1. CuZn₂AlTe₄ in No. 121, indium on the tellurium site: an ML model of the study of a defect (r2SCAN, against HSE06's band edges, with one trapped carrier's self-interaction removed) (remark: further charges may be stable) defect's formation energy in mid-gap, under the growth that favours it 2.70 eV
2. C₄H₈Cl₂NpO₃ in No. 15, T = 300 K: ML-DFT (r2SCAN) isotopically pure lattice thermal conductivity 1.10 W/(m K)